Estimated by a model fitted to DFT

Calculations on Fm-3m CaF2(111) on Pnna BiTaO4(110) with ML-r2SCAN+rVV10 yield a work of separation of 0.73 J/m².
Calculations on a film of hexagonal ScB2(0001) on rutile RuO2(110) with ML-r2SCAN+rVV10 yield a work of separation of 5.69 J/m².
Calculations on a film of tetragonal Ti2N(110) on D03 Fe3Al(100) with ML-r2SCAN+rVV10 yield a work of separation of 4.52 J/m².
Calculations on a film of tetragonal TiAl(101) on trigonal HfSe2(0001) with ML-r2SCAN+rVV10 (remark: this method failed a lab check: work of separation) yield a work of separation of 0.93 J/m².
Calculations on a film of fcc Ag(110) on hexagonal TaSi2(10-10) with ML-r2SCAN+rVV10 yield a work of separation of 2.32 J/m².
With ML-r2SCAN+rVV10, we obtain for a film of cubic MgPd(110) on D03 LaMg3(110) a work of separation of 2.14 J/m².
Calculations on Ru(0001) on Si-ended CoSi(111) (FeSi structure) with ML-r2SCAN+rVV10 (remark: this method has passed no lab check, and failed one on pairs that react) yield a work of separation of 4.35 J/m².
With ML-r2SCAN+rVV10, we obtain for a film of antifluorite Na2O(111) on hexagonal MoTe2(0001) a work of separation of 0.27 J/m².